Estimated by a model fitted to DFT

Crystal, Theory, Work per unit area to separate the interface into two free surfaces [J/m^2]
film of TiGa3(112) on ZrNi3(10-10), surrogate r2SCAN+rVV10, 3.84